Estimated by a model fitted to DFT

Compound  Theory  Remark  Work of separation [J/m²]
NbAs(001) deposited on LaRh2(100)  ML-estimated r²SCAN+rVV10  -  3.83
Ag(100) deposited on ZrW2(111)  ML-estimated r²SCAN+rVV10  -  3.15
LaCu2(10-11) deposited on CaMg2N2(10-11)  ML-estimated r²SCAN+rVV10  this method failed a lab check: work of separation  1.11
Cu6Sn5(110) deposited on ScPt3(100)  ML-estimated r²SCAN+rVV10  -  3.42
PbO(100) deposited on hexagonal MoTe2(0001)  ML-estimated r²SCAN+rVV10  -  0.28
PrB6(111) deposited on NdGa2(10-11)  ML-estimated r²SCAN+rVV10  -  1.73
Sb(0001)/V2C(110) (ζ-Fe2N structure)  ML-estimated r²SCAN+rVV10  this method has passed no lab check, and failed one on pairs that react  2.03
P63/mmc Cd(0001) on Fm-3m BaTe(100)  ML-estimated r²SCAN+rVV10  this method failed a lab check: work of separation  0.57